Machine-learning estimates, not calculations

{"formula": "orthorhombic GeSe(100) covered by tetragonal TiAl(101)", "xc": "ML-predicted r2SCAN+rVV10", "remark": "this method failed a lab check: work of separation", "work of separation (WoS) [J m⁻²]": 1.58}
{"formula": "tetragonal BiOI(001) covered by cubic CoSi₂(110)", "xc": "ML-predicted r2SCAN+rVV10", "remark": "this method failed a lab check: work of separation", "work of separation (WoS) [J m⁻²]": 0.34}